# Learned estimates of DFT results

Calculations on cubic LaSe(100) on top of rock-salt CdO(100), coincidence cell 2 with ML-r2SCAN+rVV10 (remark: this method failed a lab check) yield a separation work of 1.6 J m-2.
Calculations on a (110) slab of SrZr7Si4 (Pmm2) with ML-r²SCAN yield a vacuum work function of 3.1 eV.